Rough figures, taken from calculations and perturbed at random

formula; symmetry; system; functional; (2+/+) level relative to the valence band maximum [eV]
orthorhombic hafnium oxide (HfO2); Pca21; N-for-O substitution (NO); approximate hybrid DFT (HSE06); 1.41